Approximate values: calculated results with some random noise added.

What does approximate r2SCAN+rVV10 with HSE06 band edges give for the hole barrier from the lower sheet into the upper of monolayer phosphorene stacked on monolayer SiH (remark: this method failed a lab check: barrier for holes)? -0.4 eV.
With exchange and correlation described by approximate r2SCAN meta-GGA, the top of the highest hop in which the guest moves for vacancy-mediated Ga diffusion on the Si sublattice in 4H-SiC (P6_3mc, singly negative, unpaired electrons: 2) is about 3.91 eV.
The approximate HSE06 hybrid DFT number for the binding energy (positive if they attract) (between neutral defects) of a pair made of a Zn-on-Ga antisite and Mg replacing Zn in monoclinic InGaZnO4 (P2/m, atomically ordered alloy) is 0.36 eV.
As for monolayer In2Se3-tet stacked on monolayer MoSeTe (remark: this method failed a lab check: barrier for holes), the hole barrier from the lower sheet into the upper with approximate r2SCAN+rVV10 with HSE06 band edges comes out at 0.2 eV.
For the Si0.75Ge0.25/Si(001) heterostructure with an interfacial Ge or Si atom replaced by Se (1.69·10¹⁴ at./cm²) (remark: the alloy is an ordered stand-in), the segregation energy (from the interior of Si) at the approximate r2SCAN meta-GGA level of theory is about -0.02 eV.
Approximate HSE06 hybrid DFT migration barrier (in all three dimensions) for Mg migration by the vacancy mechanism in CdTe (F-43m, zinc-blende, on Cd's site, paired with a vacancy of Cd, charge -2): 1.3 eV.
